Machine-learning estimates for real and hypothetical materials (not simulated directly).

With ML-HSE06 + spin-orbit coupling, we obtain for the ZnTe0.125Se0.875/Ga0.0625Al0.9375As heterojunction (substrate: Ge(110)) (remark: this method failed a lab check) a ΔE_v (ZnSe0.875Te0.125 relative to Al0.9375Ga0.0625As) of -0.26 eV. Calculations on the AlP0.875As0.125/AlSb0.6875As0.3125 heterojunction (substrate: GaAs(001)) with ML-HSE06 + spin-orbit coupling (remark: this method failed a lab check) yield a ΔE_v (AlAs0.125P0.875 relative to AlAs0.3125Sb0.6875) of -1.31 eV.